## Ti4SN3 [P2/c]
ML-r2SCAN results
shear modulus: 150 GPa

## Ca2PrZnAu4 [Pm-3m]
ML-r2SCAN results
shear modulus: 18.9 GPa

## NbCu2 [P6/mmm]
ML-r2SCAN results
shear modulus: 81 GPa

## Cs3NaBi4Cl16 [P2/m]
ML-r2SCAN results
shear modulus: 6.8 GPa

## BaCaZnSb2 [Cmc2_1]
ML-r2SCAN+rVV10 results
shear modulus: 25.5 GPa

## Cs2AsSe3 [C2/m]
ML-r2SCAN results
shear modulus: 4.80 GPa

## La2Al2NiPd [Cccm]
ML-r2SCAN results
shear modulus: 24.9 GPa

## dimolybdenum nitride (Mo2N) [Pbcn]
ML-r2SCAN results
shear modulus: 130 GPa

## Gd3Y3Te3RuO18 [R32]
ML-r2SCAN results
shear modulus: 62 GPa

## Rh10Cu2Sn16Be12Cd2Al3 [Cm]
ML-r2SCAN results
shear modulus: 51 GPa

## TmWO4Cl [P-1]
ML-r2SCAN results
shear modulus: 28.2 GPa

## Sc3C2Sn [P6_3/mmc]
ML-PBEsol results
shear modulus: 69 GPa